Estimates, from a fitted model

So the ML-estimated elastic stiffness c_12 of Ti₀.₆₄V₀.₃₆ is 102 GPa. Near room temperature, the ML-estimated elastic constant C12 of Mg3Al2Ge3O12 is 100 GPa.